Machine-learning estimates, not calculations

orthorhombic TlF3(101) covered by rhombohedral NaTmS2(0001) by estimated r²SCAN+rVV10 -> separation work 1.4 J m-2
Pnma BaCl2(100) on I41/a HfGeO4(001) by estimated r²SCAN+rVV10 -> separation work 0.59 J m-2